formula, symmetry, system, theory, remark, result
monoclinic SbAsO3, P21/c, interstitial Cu, ML-DD-RSH-CAM, further charges may be stable, (+/0) donor level above the valence band 3.97 eV
tetragonal Sn7Ti6O26, P-421m, native Sn interstitial, ML-r2SCAN with HSE06 band edges, further charges may be stable, (+/0) donor level above the valence band 3.35 eV
GeBSbPbS5, I-42m, -, ML-HSE06 with spin-orbit coupling, -, predicted VBM–CBM gap 1.72 eV
YMnO4, I41/amd, "(101) surface, from the bulk band edges", ML-r2SCAN+U, -, IP 5.28 eV
W64Al26B10 amorphous alloy, -, -, ML-DFT (r2SCAN), a learned potential made the glass; the modulus is about 15% above a fully relaxed glass's, E 212 GPa
triclinic WNa4O5, P-1, "neutral vacant O site, O-rich growth conditions", ML-r2SCAN+U, -, defect formation enthalpy ΔHf 5.77 eV
rhombohedral Ru7MnSi8(01-12) surface, R3, -, ML-DFT (r2SCAN), -, specific surface energy 2.07 J m⁻²
amorphous SiO2–HfO2 dielectric stack incorporating a layer of Sn–Th–O with cation fractions of 50% Sn and 50% Th, -, -, ML-DFT (r2SCAN), a learned potential made the glass; this method failed a lab check; the HfO2 is largely crystalline, threshold voltage shift -0.207 V
Nb4C3O2, C2/m, "O migration by the vacancy mechanism, path: the easiest", ML-r2SCAN on a learned potential's paths, -, E_mig 2.19 eV
cubic Ru12Mn17, I-43m, -, ML-DFT (r2SCAN), -, shear modulus 72 GPa
SiGe (Ge fraction 0.78125)/InGaSb (In fraction 0.125) heterojunction on a (001) InP substrate, -, -, ML-HSE06 + SOC, this method failed a lab check, conduction band lineup (In0.125Ga0.875Sb measured from Si0.21875Ge0.78125) 0.52 eV
monoclinic AgMnO5As(130) surface, C2/c, from the bulk band edges, ML-hybrid DFT (HSE06), -, IP 7.24 eV